Approximate values: calculated results with some random noise added.

Estimated valence band offset E_v(Si0.3125Ge0.625Sn0.0625) − E_v(Ge) for the interface of Si0.3125Ge0.625Sn0.0625 with Ge, pseudomorphic on Ge(001) (approximate HSE06 + SOC): -0.12 eV.
The predicted valence band offset (barrier for holes) for an a-Zn0.6Hf0.4O1.4/Si gate stack (remark: a learned potential made the glass; this method failed its lab check), using approximate r2SCAN with hybrid band edges, is about 3.3 eV.
The approximate HSE06 + SOC result for the valence band offset E_v(GaAs0.6875P0.3125) − E_v(GaAs) of GaAs0.6875P0.3125/GaAs on GaAs(001) is about -0.23 eV.
System: migration of the ruthenium interstitial in bixbyite Sc2O3 (charge state +2) (remark: At the highest saddle the closed shell isn't the lowest electronic state; If the spin changes on the way, to 2 unpaired electrons, the barrier in r2SCAN could be as low as 3.01 eV; If the spin changes on the way, to 2 unpaired electrons, the barrier in HSE06 could be as low as 3.08 eV); functional: approximate r2SCAN; barrier to long-range migration in three dimensions: about 3.3 eV.
What does approximate HSE06 give for the donor level (0/+) above E_v of an Al_C-B_C pair in C (Fd-3m)? -0.3 eV.
For a La_Zr-La_Zr pair in baddeleyite (ZrO2) (remark: the host may rearrange around La_Zr–La_Zr(+2)), approximate HSE06 gives the metastable double donor level (+/2+) below E_c as 4.98 eV.
Result for a Mg_Si-Zr_Si pair in α-quartz SiO2 (remark: Mg_Si–Zr_Si(0) has rearranged away from the named sites; the host may rearrange around Mg_Si–Zr_Si(0)), approximate r2SCAN level, transition level (2-/0) above E_v: about 2.40 eV.
With exchange and correlation described by approximate r2SCAN with HSE06 band edges, the Schottky barrier to the conduction band for Pd2Si/AlGaN2(0001) (remark: this method failed its lab check) is 2.12 eV.
Estimated binding energy of the solute-vacancy pair (positive when bound) for the tungsten–vacancy pair moving on the tantalum sublattice in bcc Ta (approximate r2SCAN): about 0.1 eV.
The approximate HSE06 data give the pair binding energy (Fermi level at the valence band maximum, positive if bound) for a B_Si-F_C pair in 4H-SiC as about 2.9 eV.
For the energy barrier for migration within the (0 0 1) plane of O migration by the vacancy mechanism in SiC (P63mc, 4H, on Si's site, paired with a vacancy of Si, charge 0, unpaired electrons: 2) (remark: In r2SCAN the search met a form with two or more host atoms on other elements' sites, 5.6 eV under the path's top; The r2SCAN search in 96 sites also met a path whose top is at only about 6.6 eV; If the spin changes on the way, to 0 unpaired electrons, the barrier in r2SCAN could be as low as 5.44 eV; If the spin changes on the way, to 0 unpaired electrons, the barrier in HSE06 could be as low as 5.82 eV, or lower if opposite spins part; In r2SCAN, in the smaller cell, this record's own spin lies at only 6.23 eV at the highest saddle of the path with 0 unpaired electrons), approximate r2SCAN yields about 7.97 eV.
Within approximate HSE06, the pair binding energy ((V_N-H_i) (q = +2) from V_N (q = +1) + H_i (q = +1), positive if bound) for a V_N-H_i pair in hexagonal GaN (remark: the atom fills the vacancy) comes to about 0.65 eV.
In this work, the pair binding energy ((Ca_Hf-H_i) (q = +1) from Ca_Hf (q = 0) + H_i (q = +1), positive if bound) for a Ca_Hf-H_i pair in monoclinic HfO2 (remark: the host may rearrange around Ca_Hf–H_i(+1); the host may rearrange around Ca_Hf(0)) at the approximate PBE0 level is about 0.34 eV.
If you need the partitioning energy (bulk Ge minus bulk Si) for nitrogen occupying Ge or Si lattice sites at the interface of germanium on (001)-oriented silicon (1.69 × 10¹⁴ atoms per square centimeter) (remark: another sort of site lies lower), approximate HSE06 gives about 0.5 eV.
